ML estimates for real and hypothetical materials (not first-principles results):

With ML-r2SCAN with HSE06 band edges, we obtain for an iron-on-indium substitution (Fe_In) in Ag2InBS4 (#82) (remark: further charges may be stable) a (0/-) defect level above the top of the valence band of 1.3 eV.